# Predictions of a model fitted to DFT for possibly hypothetical materials

Task: estimate the ML-r2SCAN+rVV10 result for Fm-3m KF(100) on Fm-3m KCl(100) (remark: this method failed a lab check).
Answer: separation work 0.2 J/m2